## Fm-3m GeTe(100) on R-3m CuFeO2(01-12)
ML-r2SCAN+rVV10 results
remark: this method failed a lab check
work of separation W_sep: 0.68 J/m²

## Pa(110) (I4/mmm) with an Ar(111) (Fm3̄m) overlayer
ML-r2SCAN+rVV10 results
remark: this method failed a lab check
work of separation W_sep: 0.23 J/m²

## I4/mcm TlInSe2(211) on R-3m KYS2(10-14)
ML-r2SCAN+rVV10 results
remark: this method failed a lab check
work of separation W_sep: 0.51 J/m²

## Im-3m Mo(110) on Pnma Sb2Se3(100)
ML-r2SCAN+rVV10 results
remark: this method failed a lab check
work of separation W_sep: 2.53 J/m²

## Bi₂Te₃(0001) (R3̄m) with a CaB₂O₄(101) (Pbcn) overlayer
ML-r2SCAN+rVV10 results
remark: this method failed a lab check
work of separation W_sep: 0.25 J/m²

## Pnma CaSnO3(001) on Pnma Sb2S3(100)
ML-r2SCAN+rVV10 results
remark: this method failed a lab check
work of separation W_sep: 0.66 J/m²

## Cu₃TaSe₄(110) (P4̄3m) with a GaSe(0001) (P6₃/mmc) overlayer
ML-r2SCAN+rVV10 results
remark: this method failed a lab check
work of separation W_sep: 0.36 J/m²

## I41/amd Sn(110) on I4/mmm SnF4(001), fit 2
ML-r2SCAN+rVV10 results
remark: this method failed a lab check
work of separation W_sep: 0.45 J/m²

## Cu₂ZnGeSe₄(001) (I4̄2m) with a CaMoO₄(001) (I4₁/a) overlayer
ML-r2SCAN+rVV10 results
remark: this method failed a lab check
work of separation W_sep: 0.48 J/m²

## RbDyS₂(101̄4) (R3̄m) with a Rb₂S₃(100) (Cmc2₁) overlayer
ML-r2SCAN+rVV10 results
remark: this method failed a lab check
work of separation W_sep: 0.42 J/m²

## TiSi₂(001) (Fddd) with a PdCu₃(111) (Pm3̄m) overlayer
ML-r2SCAN+rVV10 results
remark: this method failed a lab check
work of separation W_sep: 3.54 J/m²

## Fm-3m MgSe(100) on Fm-3m LiI(100)
ML-r2SCAN+rVV10 results
remark: this method failed a lab check
work of separation W_sep: 0.40 J/m²

## I4/m Nb4N5(100) on Pm-3m Po(100)
ML-r2SCAN+rVV10 results
remark: this method failed a lab check
work of separation W_sep: 1.31 J/m²

## Fm-3m Au(111) on Pnnm RuSb2(101)
ML-r2SCAN+rVV10 results
remark: this method failed a lab check
work of separation W_sep: 2.02 J/m²

## Na₂Te(110) (Fm3̄m) with a Ta(110) (Im3̄m) overlayer, fit 2
ML-r2SCAN+rVV10 results
remark: this method failed a lab check
work of separation W_sep: 1.16 J/m²

## SnO(001) (P4/nmm) with a La(111) (Fm3̄m) overlayer
ML-r2SCAN+rVV10 results
remark: this method failed a lab check
work of separation W_sep: 1.10 J/m²

## Pd₂Si(0001) (P6̄2m) with a Ni(111) (Fm3̄m) overlayer
ML-r2SCAN+rVV10 results
remark: this method failed a lab check
work of separation W_sep: 3.59 J/m²

## VFeSb(110) (F4̄3m) with an AgInSe₂(101) (I4̄2d) overlayer
ML-r2SCAN+rVV10 results
remark: this method failed a lab check
work of separation W_sep: 1.62 J/m²

## Bi₂Te₂Se(0001) (R3̄m) with a Cs(100) (Im3̄m) overlayer
ML-r2SCAN+rVV10 results
remark: this method failed a lab check
work of separation W_sep: 0.67 J/m²

## Fm-3m NaCl(110) on R-3m ScAlCO(10-11)
ML-r2SCAN+rVV10 results
remark: this method failed a lab check
work of separation W_sep: 0.77 J/m²

## BeAl₂O₄(101) (Pnma) with a LiF(100) (Fm3̄m) overlayer
ML-r2SCAN+rVV10 results
remark: this method failed a lab check
work of separation W_sep: 1.05 J/m²

## Ca₃SnO(110) (Pm3̄m) with a SrHg(100) (Pm3̄m) overlayer
ML-r2SCAN+rVV10 results
remark: this method failed a lab check
work of separation W_sep: 1.14 J/m²

## InP(111)A (F4̄3m) with a MoS₂(0001) (R3m) overlayer, fit 3
ML-r2SCAN+rVV10 results
remark: this method failed a lab check
work of separation W_sep: 0.39 J/m²

## CdS(110) (F4̄3m) with an AlGaN₂(100) (Pmc2₁) [wurtzite (11-20)] overlayer
ML-r2SCAN+rVV10 results
remark: this method failed a lab check
work of separation W_sep: 0.92 J/m²